Properties predicted by machine learning for materials that may not exist.

| formula | space group | functional | remark | result |
|---|---|---|---|---|
| KVTeO6 | P312 | ML-DFT-r2SCAN | - | hole mass 7 m0 |
| amorphous Si0.62Mg0.25Ga0.13O1.685 | - | ML-r2SCAN+rVV10 | a learned potential made the glass | formation energy per atom -2.8 eV atom⁻¹ |
| Sr4In3Si2Sn3 | P-3m1, No. 164 | ML-DFT-r2SCAN | - | predicted E_gap 0.0 eV |
| Sr3V2O8(01-12) (R-3m) with a GeTe(11-20) (R3m) overlayer | - | ML-r2SCAN+rVV10 | this method failed a lab check | work of separation W_sep 0.6 J m-2 |
| Ta2Mo (213) | I4/mmm, No. 139 | ML-DFT-r2SCAN | - | work function 4.0 eV |
| Mg3HfAu4 | P4/mmm, No. 123 | ML-DFT-r2SCAN | - | incompressibility 105 GPa |
| amorphous SiO2/HfO2 gate stack with 75% Na–25% Sm oxide dipole layer | - | ML-DFT-r2SCAN | a learned potential made the glass; this method failed a lab check; the HfO2 is largely crystalline | threshold voltage shift -1.36 V |
| Ti3FeC | P6/mmm | ML-r2SCAN, quasi-harmonic to first order | - | average linear CTE at 300 K (r2SCAN) 7 ×10⁻⁶ K⁻¹ |
| NiMnTeO6 | C2/c, No. 15 | ML-r2SCAN+U | - | hole mass 3 m0 |
| Zr6As2N | C2/m | ML-DFT-r2SCAN | - | bare plasma frequency ω_pl 2.9 eV |
| LaNiAl3 (101) | Pnma, No. 62 | ML-DFT-r2SCAN | - | surface energy 1.3 J m-2 |
| Hf3Ru2PbB8 | P-6m2 | ML-DFT-r2SCAN | - | formation enthalpy -0.6 eV atom⁻¹ |